Machine-learning estimates, not calculations

- zinc-blende SiGe (F-43m), N on Ge's site next to interstitial Li, an ordered alloy: ML-HSE06 complex binding energy, N_Ge(0) + Li_i(+1) → N_Ge–Li_i(+1) 0.3 eV
- zinc-blende InP, In_P-Te_P pair: estimated HSE06 binding energy (attraction positive) for In_P(-1) + Te_P(+1) → In_P–Te_P(0) 0.27 eV
- 2H-WSe2, nearest-neighbor pair of Si substituting for W and substitutional Ag on the W sublattice: estimated HSE06 binding energy (attraction positive) for Ag_W(0) + Si_W(-1) → Ag_W–Si_W(-1) 0.76 eV
- alpha-quartz GeO2 (P3121), F substituting for O immediately neighbouring a single Ta atom replacing Ge: surrogate HSE06 binding energy (positive if they attract) (F_O(+1) + Ta_Ge(+1) → F_O–Ta_Ge(+2)) -0.5 eV
- bixbyite In2O3 (Ia-3), As atom occupying an In site paired with a N interstitial: ML-estimated HSE06 neutral-state association energy 1.61 eV
- alpha-SnO (P4/nmm), C substituting for O beside As on the Sn site: surrogate HSE06 energy lowering upon pairing, As_Sn(+1) + C_O(0) → As_Sn–C_O(+1) 0.97 eV
- silicon, interstitial lithium beside a Cu_i interstitial: estimated HSE06 binding energy (positive if they attract) (Cu_i(0) + Li_i(+1) + e⁻ → Cu_i–Li_i(0)) 0.41 eV
- rock-salt MgO, Sc on Mg's site next to interstitial H: surrogate HSE06 neutral complex dissociation energy 3.23 eV
- gallium monoarsenide (GaAs), In replacing Ga adjacent to an interstitial vanadium atom: surrogate HSE06 association energy (Fermi energy at the conduction band edge, energy released on pairing) 0.09 eV
- InGaZnO4 (P2/m), Si_In-Sn_Ga complex, an ordered alloy: ML-estimated HSE06 neutral binding energy -0.22 eV
- monoclinic Ga2O3, Cu_Ga-Na_Ga pair: ML-HSE06 binding energy (attraction positive) for Cu_Ga(0) + Na_Ga(-2) → Cu_Ga–Na_Ga(-2) 0.44 eV
- h-BN, In on B's site next to Sc on B's site: ML-HSE06 Fermi-level-dependent binding energy at the valence band's top 0.59 eV
- polar orthorhombic HfO2, La_Hf-Be_i complex: ML-predicted HSE06 association energy for La_Hf(-1) + Be_i(+2) → La_Hf–Be_i(+1) 0.53 eV
- 4H-SiC, nearest-neighbour configuration of Ti on the Si sublattice and interstitial Be: surrogate HSE06 binding energy (positive if they attract) (between neutral defects) 0.79 eV
- rutile TiO2 (P42/mnm), nearest-neighbor pair of strontium replacing a titanium atom and gallium on the titanium site: ML-predicted HSE06 stabilization energy of the pair in Ga_Ti(-1) + Sr_Ti(0) → Ga_Ti–Sr_Ti(-1) 0.54 eV
- α-quartz SiO2, Hf replacing a Si atom next to P substituting for O: surrogate HSE06 pair binding energy at total charge +1 0.55 eV
- hafnon (HfSiO4), Sb_Si-V_O pair: ML-estimated HSE06 charge-conserving binding energy for Sb_Si(+1) + v_O(+2) → Sb_Si–v_O(+3) -0.43 eV
- α-Al2O3, interstitial Cu atom and the P-on-O substitution on neighbouring sites: surrogate HSE06 binding energy (positive if they attract) (P_O(+5) + Cu_i(+2) → P_O–Cu_i(+7)) -2.7 eV
- germanium, complex of C on the Ge site and a C interstitial: ML-predicted HSE06 binding energy of the neutral pair 1.49 eV
- cubic Y2O3 (Ia-3), extra H atom between lattice sites immediately neighbouring Na at an interstitial site: ML-predicted HSE06 binding energy (positive if they attract) (H_i(-1) + Na_i(+1) → H_i–Na_i(0)) 0.45 eV
- bulk 2H-MoS2, Al_Mo-Sc_Mo pair: estimated HSE06 neutral binding energy 0.18 eV
- zircon (ZrSiO4), nearest-neighbor pair of a copper atom at an interstitial site and sodium in place of one zirconium atom: estimated HSE06 complex binding energy, Na_Zr(-3) + Cu_i(+1) → Na_Zr–Cu_i(-2) 1.78 eV
- wurtzite GaN, copper interstitial beside interstitial cobalt: estimated HSE06 binding energy of the pair in charge state 0 1.14 eV
- hexagonal La2O3, nearest-neighbor pair of a N atom at an interstitial site and Nb on the La site: ML-HSE06 complex binding energy, Nb_La(+2) + N_i(+3) → Nb_La–N_i(+5) 0.34 eV
- monoclinic ZrO2 (P21/c), empty Zr lattice site adjacent to one Se atom in place of a host O atom: surrogate HSE06 binding energy (positive if they attract) (Se_O(0) + v_Zr(-4) → Se_O–v_Zr(-4)) 1.63 eV
- wurtzite ZnO, V_O-Cl_i complex: ML-HSE06 equilibrium binding energy at the valence band's top -0.63 eV
- zinc-blende CdTe, As_Te-O_i complex: ML-predicted HSE06 binding energy (positive if they attract) (between neutral defects) 0.56 eV
- 2H-AlN, complex of hafnium on the aluminum site and a Se_N substitution: ML-predicted HSE06 binding energy in the neutral charge state 1.25 eV
- beta-Si3N4, Ca on Si's site next to Ga on Si's site: ML-estimated HSE06 defect-pair binding energy for Ca_Si(-2) + Ga_Si(-1) → Ca_Si–Ga_Si(-3) -1.31 eV
- CuAu-I ordered InGaAs2 (P-4m2), first-neighbour pair formed by the V_In defect and one Cl atom in place of a host As atom, an ordered alloy: ML-HSE06 binding energy when E_F lies at mid-gap 1.91 eV
- rhombohedral LaAlO3, Nb substituting for La immediately neighbouring one Sb atom in place of a host Al atom: ML-estimated HSE06 energy gain upon Nb_La(0) + Sb_Al(0) → Nb_La–Sb_Al(0) 0.52 eV
- fluorite CaF2, Ge on Ca's site next to S on F's site: ML-HSE06 complex binding energy, Ge_Ca(+2) + S_F(+4) → Ge_Ca–S_F(+6) -1.26 eV